Estimates from a network trained on simulations for known or invented materials (not calculations)

LiS3Ta (Pnma), (010) face, from the bulk band edges by ML-DFT (r2SCAN) -> ionization potential 6.00 eV